At the ML-r²SCAN level, Fr$_2$LiCrBr$_6$ in P3$_2$ shows a m$_h$* of 3.8 m0. According to ML-r²SCAN, BiPdSbO$_6$ in P$\bar{3}$1c has a m$_h$* of 1.42 m0.